## orthorhombic Sr2CaTe3 (space group Immm, No. 71)
ML-r2SCAN+rVV10 results
dE_g/dP: -66 meV/GPa

## trigonal Ca3Mg2 (space group P3m1, No. 156)
ML-r²SCAN results
Im ε_inter at ħω = 0.75 eV: 43.5